Estimates, from a fitted model

Columns: ML-estimated elastic constant C11 [GPa]; ML-estimated thermal conductivity k [W m⁻¹ K⁻¹]; ML-estimated atomic volume [Å³ per atom]
Ag0.8Sb0.2: 110 33.6 18.55
YbGe₂Nb₂: 208 11.3 18.71
Ag₀.₉₃Au₀.₀₇: 135 309 17.03
CoMg₀.₂P₀.₈Se₃: 95 3.43 21.9
GeC: 399 536 11.92
InAsO₄ (space group No. 152): 95 7.3 13.59
YB₂CCo₂: 307 25.3 10.87
Ru₄Cd₁₂La: 140 10.4 20.2
W3Ge: 525 32.8 15.20
MnBrF: 73 2.32 20.0
KBaF₃: 77 2.42 20.4
Co₂O: 218 18.6 10.38
MoZn₂TiSr₂O₈: 167 1.60 13.47
Al₀.₉₃Sc₀.₀₇N: 345 15.9 10.70
Ti0.53Pd1.47: 285 20.8 14.48
IrFe₂O₄: 272 7.1 10.80